Machine-learning estimates for materials that may not exist (not simulated directly)

[ML-r2SCAN+rVV10] PdVSe4 (space group #164): bare conduction-electron plasma energy E_p = 2.23 eV
[ML-r2SCAN] Mg2NiIn (space group P4mm): bare conduction-electron plasma energy E_p = 6.27 eV
[ML-r2SCAN+rVV10] V3GaTeP3 (space group P-4m2): bare conduction-electron plasma energy E_p = 2.23 eV
[ML-r2SCAN] Y2PdIn7 (space group #115): bare conduction-electron plasma energy E_p = 3.59 eV
[ML-r2SCAN+rVV10] Ta2MnSi3As4 (space group #63): bare conduction-electron plasma energy E_p = 2.47 eV
[ML-r2SCAN] La2Co4GaGe3 (space group #115): bare conduction-electron plasma energy E_p = 2.32 eV
[ML-r2SCAN] Ta4ZnCo3GeC3 (space group P63/mmc): bare conduction-electron plasma energy E_p = 2.35 eV
[ML-r2SCAN] Sr3Pd2WIn3 (space group #189): bare conduction-electron plasma energy E_p = 2.86 eV